# Estimates from a network trained on simulations for possibly hypothetical materials (not calculations)

When a (10-12) slab of hexagonal SrSn3O4 (No. 190) is calculated with ML-r²SCAN, the r²SCAN ΔE_ads(O) is 1.07 eV.

When a (010) slab of orthorhombic CAl4 (No. 53) is calculated with ML-RPBE, the energy of adsorption of OOH (GGA-RPBE) is 2.27 eV.

When a (102) slab of tetragonal Mn2Cu4Ni10Pt3 (No. 121) is calculated with ML-r²SCAN, the r²SCAN ΔE_ads(H) is -0.71 eV.

When the (010) surface of Mo3C2 (Pnnm) is calculated with ML-RPBE, the hydrogen adsorption energy calculated with the RPBE functional is -0.63 eV.

We ran an ML model of the study of adsorption in HSE06+D4 (starting from r²SCAN's structures) on a (116) slab of tetragonal La6FeCoIn2 (No. 107) and found that its adsorption energy E_ads of CO calculated using HSE06 with the D4 dispersion correction is -2.44 eV.

When a (0001) slab of hexagonal Zn27Co12AgPt (No. 194) is calculated with ML-RPBE, the hydrogen adsorption energy calculated with the RPBE functional is -0.15 eV.

When the (113) surface of TaRhPd2 (P4/mmm) is calculated with ML-RPBE, the energy of adsorption of OOH (GGA-RPBE) is 2.42 eV.

When a (100) slab of orthorhombic Ta8MoSe3O (No. 62) is calculated with ML-RPBE, the energy of adsorption of CH3 (GGA-RPBE) is 0.29 eV.

We ran ML-RPBE on the (0001) surface of LiCr2N3 (P-3m1) and found that its nitrogen adsorption energy calculated with the RPBE functional is 1.65 eV.

When a (010) slab of orthorhombic strontium scandate (SrSc2O4) (No. 62) is calculated with ML-RPBE, the oxygen adsorption energy calculated with the RPBE functional is 1.59 eV.

When a (12-1) slab of triclinic Ga7As3O18 (No. 2) is calculated with an ML model of the study of adsorption in HSE06+D4 (starting from r²SCAN's structures), the HSE06+D4 adsorption energy of hydrogen is -0.66 eV.

We ran an ML model of the study of adsorption in HSE06+D4 (starting from r²SCAN's structures) on a (100) slab of fcc tin and found that its HSE06+D4 adsorption energy of oxygen is 0.87 eV.

We ran ML-r²SCAN on a (30-1) slab of monoclinic CaLa7Ni7Sn4Au (No. 5) and found that its r²SCAN ΔE_ads(N) is -1.59 eV.

When a (101) slab of tetragonal Rh2TaAl (No. 139) is calculated with ML-RPBE, the hydrogen adsorption energy calculated with the RPBE functional is -0.40 eV.

We ran ML-RPBE on a (11-20) slab of rhombohedral HfCo4Si2 (No. 160) and found that its hydrogen adsorption energy calculated with the RPBE functional is -0.82 eV.

We ran an ML model of the study of adsorption in HSE06 (starting from r²SCAN+rVV10's structures) on a (001) slab of orthorhombic WTi2Ni3Si3 (No. 59) and found that its HSE06 adsorption energy of Cl is -2.17 eV.

We ran an ML model of the study of adsorption in HSE06+D4 (starting from r²SCAN+rVV10's structures) on a (101) slab of tetragonal MgSb2Se4 (No. 82) and found that its HSE06+D4 adsorption energy of oxygen is 1.08 eV.

When a (010) slab of monoclinic RuIrO5 (No. 12) is calculated with ML-r²SCAN, the r²SCAN ΔE_ads(H) is -1.58 eV.

When the (103) surface of CeAu2Ge2 (I4/mmm) is calculated with ML-RPBE, the energy of adsorption of CO (GGA-RPBE) is -0.42 eV.

When a (10-10) slab of hexagonal NbBe2C2 (No. 194) is calculated with ML-r²SCAN, the r²SCAN ΔE_ads(H) is -0.70 eV.

When the (1-10) surface of La6PdW2O13Cl5 (P-1) is calculated with an ML model of the study of adsorption in HSE06+D4 (starting from r²SCAN's structures), the HSE06+D4 adsorption energy of oxygen is 1.20 eV.

When a (001) slab of monoclinic Hf4ZrIn (No. 12) is calculated with an ML model of the study of adsorption in HSE06+D4 (starting from r²SCAN+rVV10's structures), the HSE06+D4 adsorption energy of sulfur is -3.83 eV.

When a (101) slab of tetragonal Li3Zr3Ag6Ge5Au3 (No. 134) is calculated with ML-RPBE, the nitrogen adsorption energy calculated with the RPBE functional is -0.51 eV.

When the (001) surface of Ca4Zn3In14Cu3 (C2/m) is calculated with an ML model of the study of adsorption in HSE06 (starting from r²SCAN's structures), the HSE06 adsorption energy of S is -1.34 eV.